## gadolinium stannate (space group P4_12_12, #92)
ML-BEEF-vdW results
highest magnetic moment on any atom: 7 μB